Machine-learning estimates, not calculations

ML-predicted HSE gives a Ga-on-Se substitution neighboring a Zr-on-Zn substitution in ZnSe a binding energy Eb for neutral pair from neutral constituents (positive means attraction) of 1.82 eV.
ML-HSE gives Cl migration by the vacancy mechanism in ZrO2 (P21/c) (monoclinic, on O's site, paired with a vacancy of O, charge -1) a migration barrier of 2.99 eV.